- Na2SnSeS2 [Cmc21], (110) surface: ML-r2SCAN+rVV10 ionization energy 5.66 eV
- potassium tantalate/strontium hafnate interface, coherently strained to (001)-oriented NaSbO3: an ML model of a dielectric-dependent hybrid + SOC (remark: this method failed a lab check) valence band lineup (KTaO3 measured from SrHfO3) 0.01 eV
- yttrium silver oxide YAgO2 [P212121], native O interstitial (O_{i}), in the growth that favours it most: ML-r2SCAN with HSE06 band edges (remark: further charges may be stable) formation energy (EF = Eg/2) 1.01 eV
- non-crystalline Te0.71Ti0.29O2: ML-r2SCAN+rVV10 (remark: a learned potential made the glass) mass per unit volume 5.13 g/cc